Machine-learning estimates, not calculations

{"formula": "orthorhombic TaB(111) covered by orthorhombic Co2Si(101)", "xc": "ML-predicted r2SCAN+rVV10", "work of separation [J/m²]": 5.46}
{"formula": "orthorhombic LaBO3(101) covered by cubic Th(100)", "xc": "ML-predicted r2SCAN+rVV10", "remark": "this method failed a lab check: work of separation", "work of separation [J/m²]": 1.09}